Machine-learning estimates for materials that may not exist:

| crystal | symmetry | case | theory | ionization potential [eV] |
|---|---|---|---|---|
| MnNiO₆Y₂(111) slab | P2₁/c | from the bulk band edges | ML-r²SCAN+U | 6.52 |
| Ruddlesden-Popper Ba₂S₄Zr(110) slab | - | from the bulk band edges | ML-r²SCAN+rVV10 | 5.85 |
| Be₇MgP₁₆Si₈(101) slab | P4̄ | from the bulk band edges | ML-HSE06 hybrid DFT | 5.67 |
| F₆NaTa(100) slab | Fm3̄m | from the bulk band edges | ML-HSE06 hybrid DFT | 11.48 |
| LiRuO3 | R3c | (11-20) surface, from the bulk band edges | ML-r2SCAN meta-GGA | 6.74 |
| C₂₄H₂₄MnN₆O₈S₂(112) slab | P1̄ | from the bulk band edges | ML-HSE06 hybrid DFT | 5.63 |
| La₂O₃(101̄0) slab | P31c | from the bulk band edges | ML-r2SCAN meta-GGA | 4.67 |
| B₄Ba₃H₁₂Li₄O₇(010) slab | Cmc2₁ | from the bulk band edges | ML-HSE06 hybrid DFT | 6.27 |
| AgAlO₆Ti₂(301) slab | C2/m | from the bulk band edges | ML-HSE06 hybrid DFT | 7.28 |
| Gd₆KNi₃O₁₄(211̄) slab | C2 | from the bulk band edges | ML-HSE06 hybrid DFT | 5.70 |
| SnGe7Te8 | R3m | (11-20) surface, from the bulk band edges | ML-r²SCAN+rVV10 | 4.47 |
| NbO₅Ta(011) slab | Pnma | from the bulk band edges | ML-r2SCAN meta-GGA | 8.96 |